Surrogate-model predictions

crystal; theory; remark; interfacial work of separation [J/m^2]
NbB2(0001) (P6/mmm) on a BN(100) (F-43m) substrate; ML-estimated r2SCAN+rVV10; this method failed a lab check: work of separation; 4.59
Ti4O5(100) (I4/m) on a ScN(100) (Fm-3m) substrate; ML-estimated r2SCAN+rVV10; this method failed a lab check: work of separation; 1.35
Rh(111) (Fm-3m) on a TaMoN(001) (P4/nmm) substrate; ML-estimated r2SCAN+rVV10; -; 3
Pt3Si(11-1) (C2/m) on an AlGaN2(100) (Pmc21) [wurtzite (11-20)] substrate; ML-estimated r2SCAN+rVV10; this method failed a lab check: work of separation; 2.71
LaRu2(100) (Fd-3m) on a Pd7Se4(100) (P21212) substrate; ML-estimated r2SCAN+rVV10; -; 3.31
P63/mmc Ru(10-11) on R-3m ScAlCO(10-11); ML-estimated r2SCAN+rVV10; this method failed a lab check: work of separation; 2.78
Nb(110) (Im-3m) on a Zr3Te(110) (I-4) substrate; ML-estimated r2SCAN+rVV10; -; 3.79
RuAl(111) (Pm-3m) on a Ti3Al(0001) (P63/mmc) substrate; ML-estimated r2SCAN+rVV10; -; 5.22
Li3PO4(100) (Pnma) on a ZrSiO4(110) (I41/amd) substrate; ML-estimated r2SCAN+rVV10; -; 0.5
Cr2AlC(0001) (P63/mmc) on a ZnTe(111)B (F-43m) substrate; ML-estimated r2SCAN+rVV10; this method failed a lab check: work of separation; 2.54
Ta3Al2C(100) (P4132) on an Y2Ge2O7(001) (P43212) substrate; ML-estimated r2SCAN+rVV10; this method failed a lab check: work of separation; 2.37
NiSb2(010) (Pnnm) on a BaCu2S2(100) (Pnma) substrate; ML-estimated r2SCAN+rVV10; this method failed a lab check: work of separation; 1.39